Within ML-DFT (r2SCAN), Mg4Ni2Al3 in P2_1 is found to have a Drude plasma energy ħΩ_p of 3.67 eV. Within ML-DFT (r2SCAN), ScIr2Si in Cmcm is found to have a Drude plasma energy ħΩ_p of 3.58 eV. Ir7Si in Fm-3m was studied in ML-DFT (r2SCAN), where its Drude plasma energy ħΩ_p equals 6.99 eV. SmAl3Ge3 in R-3 was studied in ML-r2SCAN, from the Fermi surface, where its mean plasma energy ħω_p equals 1.22 eV. Within ML-DFT (r2SCAN), Rh2AgSn4 in R-3m is found to have a Drude plasma energy ħΩ_p of 5.64 eV. Y5RuRh4 in P21/m was studied in ML-DFT (r2SCAN), where its Drude plasma energy ħΩ_p equals 3.90 eV. Within ML-DFT (r2SCAN), Li3Zn2In3 in Immm is found to have a plasma energy ħω_p (r2SCAN) of 6.87 eV. Li2CdGe in P-3m1 was studied in ML-DFT (r2SCAN), where its Drude plasma energy ħΩ_p equals 3.33 eV. Within ML-DFT (r2SCAN), YCo8Sn3Bi8 in R-3m is found to have a Drude plasma energy ħΩ_p of 2.17 eV. Within ML-DFT (r2SCAN), NbPt12Ga3 in P4/mmm is found to have a Drude plasma energy ħΩ_p of 2.73 eV. PdGeIn4 in P2/m was studied in ML-r2SCAN+rVV10, where its Drude plasma energy ħΩ_p equals 6.08 eV. Within ML-DFT (r2SCAN), Zn3Ga9Ni13Os39 in Pmm2 is found to have a Drude plasma energy ħΩ_p of 2.62 eV. Within ML-DFT (r2SCAN), TaMg2W2Si10 in I4/mmm is found to have a Drude plasma energy ħΩ_p of 3.19 eV. Within ML-DFT (r2SCAN), BaNi3Al2 in P6/mmm is found to have a Drude plasma energy ħΩ_p of 4.36 eV. Within ML-DFT (r2SCAN), Ta4FeC2 in Cmcm is found to have a Drude plasma energy ħΩ_p of 2.86 eV. Within ML-DFT (r2SCAN), Sc2CoGa in Fm-3m is found to have a Drude plasma energy ħΩ_p of 3.03 eV. Mg3Pd7As4 in C2/m was studied in ML-DFT (r2SCAN), where its Drude plasma energy ħΩ_p equals 3.24 eV. MgZrPd6 in P4/mmm was studied in ML-DFT (r2SCAN), where its plasma energy ħω_p (r2SCAN) equals 4.22 eV. Within ML-DFT (r2SCAN), FeNi2Rh3 in Cmmm is found to have a Drude plasma energy ħΩ_p of 5.15 eV. Within ML-DFT (r2SCAN), V2Rh3Cu3 in Pm is found to have a Drude plasma energy ħΩ_p of 2.85 eV. Ba3SrBiAu5N3 in Pmma was studied in ML-r2SCAN+rVV10, where its Drude plasma energy ħΩ_p equals 3.13 eV. Zr3CoS in Cmcm was studied in ML-DFT (r2SCAN), where its Drude plasma energy ħΩ_p equals 2.59 eV. TaW2Ga in P4/mmm was studied in ML-DFT (r2SCAN), where its Drude plasma energy ħΩ_p equals 3.99 eV. Within ML-DFT (r2SCAN), Sc3Cl4 in Cmmm is found to have a Drude plasma energy ħΩ_p of 2.55 eV.